Re(0001)–MoB2(10−14) interface by ML-r²SCAN+rVV10 (remark: this method failed a lab check) → work of separation W_sep 4.45 J/m²